Formula; Symmetry; Functional; Predicted band-gap energy (incl. SOC) [eV]
Cu2MnGa; P4/mmm; ML-r2SCAN meta-GGA; 0.0
Ti6AgGa5; Immm; ML-r2SCAN meta-GGA; 0.0
Li3ZrBi2; Ibam; ML-r2SCAN+rVV10; 0.0
lanthanum borate; R3m; ML-HSE06 hybrid DFT; 6.2
Bi4MnNi3O12; P1; ML-r2SCAN+U; 0.4
Li1 Na1 O12 Pb4 Ru2; P4mm; ML-r2SCAN meta-GGA; 0.1
C3H9I2PPt; P21/c; ML-r2SCAN+rVV10; 1.8
B6 O18 Sc5 Y1; P-3; ML-HSE06 hybrid DFT; 6.2